Q: What does ML-r2SCAN+rVV10 give for UCuSn6ClO12 [P-3m1]?
A: The electron effective mass is 9.1 electron masses.

Q: What does ML-r²SCAN give for Ba2ZnRe2N6 [C2/m]?
A: The electron effective mass is 1.20 electron masses.

Q: What does ML-r²SCAN give for Sr3CaHf4O12 [C2]?
A: The electron effective mass is 0.72 electron masses.

Q: What does ML-r²SCAN give for CdSb2O4 [P42/mbc]?
A: The electron effective mass is 1.12 electron masses.